Properties predicted by machine learning for real and hypothetical materials (not calculations)

Within ML-r2SCAN on a learned potential's paths, sodium diffusing interstitially in NaBS2 in I-42d (ion charge: 1, path: the easiest) is found to have a migration barrier of 0.03 eV.
Manganese vacancy hopping in MnV2O6 in R3 (ion charge: 2, path: the easiest) was studied in ML-r2SCAN on a learned potential's paths, where its migration barrier equals 1.14 eV.